Note: every value here is a machine-learned estimate of the named method's result; none was calculated or measured. Some random noise has been added.

Entry for the vacancy-dopant cluster Al2V in germanium after capturing an extra Cu atom between lattice sites (remark: all defects neutral): ML-predicted HSE06 interstitial trapping energy = about 2.9 eV.
If ML-predicted HSE06 is used for a defect pair in SiGe (F-43m) with Al on the Ge sublattice next to the F_i defect, the resulting pair stabilization energy (energy saved by combining two neutral defects into a neutral complex) is 1.80 eV.
We consider a complex of a single N interstitial and substitutional N on the Ge site at nearest-neighbour separation in SiGe, ordered as zinc blende (the real alloy is random), for which the ML-predicted HSE06 pair binding strength (energy by which the neutral pair lies below its separate neutral constituents) is about 2.60 eV.
The predicted complex binding energy (sum of the two neutral formation energies minus that of the neutral pair) for a defect pair in SiGe (F-43m) with substitutional Br on the Ge site next to Sb substituting for Si, using ML-predicted HSE06, is about 1.19 eV.
For N on the Ge sublattice immediately neighbouring N at a site normally held by Ge in SiGe (F-43m), we find the ML-predicted HSE06 pairing energy (isolated neutral defects minus neutral pair, positive if bound) to be about 1.3 eV.
The short answer is that the ML-predicted HSE06 pairing energy (isolated neutral defects minus neutral pair, positive if bound) for one Ru atom in an interstitial position as a nearest neighbour of a single Zn atom replacing Si in SiGe, ordered as zinc blende (the real alloy is random) is 2.1 eV.
Based on ML-predicted HSE06, the complex binding energy (sum of the two neutral formation energies minus that of the neutral pair) for SiGe (F-43m) containing a single Sn atom replacing Ge and In occupying one Si site as nearest neighbours is estimated at 0.2 eV.
The short answer is that the ML-predicted HSE06 total vacancy-dopant binding energy for the SbSnV cluster in Si (Fd-3m) (remark: all defects neutral) is about 2.9 eV.
According to ML-predicted HSE06, the neutral binding energy (referenced to the two isolated neutral defects, positive if pairing is favoured) for the Pd_i defect immediately neighbouring a single Ta atom replacing Si in SiGe, ordered as zinc blende (the real alloy is random) equals about 1.4 eV.
The entry for the nearest-neighbour pair of Zr on the Si sublattice and the Al_Ge substitutional defect in SiGe records the ML-predicted HSE06 neutral-pair binding energy (positive when the pair is more stable than its separate neutral parts) as 0.4 eV.
Modelling the Br_Ge substitutional defect and an interstitial Ag atom side by side in germanium with ML-predicted HSE06, one finds that the binding energy (drop in energy from two distant neutral defects to one neutral pair) is 2.0 eV.
This section concerns As on a host lattice site and one Y atom in place of a host Si atom side by side in Si, whose neutral complex binding energy in ML-predicted HSE06 is 1.7 eV.
What does ML-predicted HSE06 give for the stepwise interstitial binding energy of an extra Zr atom between lattice sites attached to a monovacancy with three P substituted in its first shell in silicon (remark: all defects neutral)? 3.1 eV.
Within the ML-predicted HSE06 approximation, the association energy (energy released on pairing, with all species neutral) for an extra Sc atom between lattice sites and one Co atom in place of a host Ge atom on neighbouring sites in SiGe takes the value about 2.3 eV.
Entry for a complex of a single Sc atom replacing Si and one Au atom in place of a host Ge atom at nearest-neighbour separation in SiGe, ordered as zinc blende (the real alloy is random): ML-predicted HSE06 defect-pair binding energy (all species neutral, positive for attraction) = about 1.4 eV.
If ML-predicted HSE06 is used for interstitial Ag trapped by the vacancy-dopant cluster BiV in silicon, the resulting interstitial trapping energy (energy before capture minus energy after, neutral charge states throughout) is 3.6 eV.
In this work, the pair stabilization energy (energy saved by combining two neutral defects into a neutral complex) for Zr substituting for Si and Ge on a host lattice site in adjacent positions in the Si lattice at the ML-predicted HSE06 level is 0.08 eV.
ML-predicted HSE06 | the nearest-neighbour pair of the W_i defect and vanadium on a host lattice site in germanium | binding energy (cost of moving the two defects far apart, all species neutral) | 2.1 eV
